# Values estimated by a neural network for materials that may not exist

[ML-r2SCAN] hexagonal Hf3MnRh12 in P-6m2: bulk modulus = 232 GPa
[ML-r2SCAN] tetragonal Sc2Zn7Co3Ni36 in P4/mmm: bulk modulus = 193 GPa
[ML-r2SCAN+U] rhombohedral Sr2CaFe2BiO9 in R3m: bulk modulus = 150 GPa
[ML-r2SCAN+rVV10] monoclinic TiTa3N6 in Cm: bulk modulus = 264 GPa
[ML-PBEsol] monoclinic GeTa2S4 in C2/m: bulk modulus = 75 GPa
[ML-r2SCAN] rhombohedral Na2GaMoO4 in R-3m: bulk modulus = 131 GPa
[ML-r2SCAN+U] monoclinic SiNi4Ge3O12 in P21/c: bulk modulus = 166 GPa
[ML-r2SCAN] tetragonal CrTi6Au in P4/mmm: bulk modulus = 117 GPa
[ML-r2SCAN] TlTeO3 in R-3: bulk modulus = 23 GPa
[ML-r2SCAN] PrTiMo2C4 in Cmcm: bulk modulus = 232 GPa
[ML-r2SCAN] Sc4Te3S2 in C2/m: bulk modulus = 54 GPa
[ML-r2SCAN] hexagonal Sm16Ga6CoRh in P63mc: bulk modulus = 54 GPa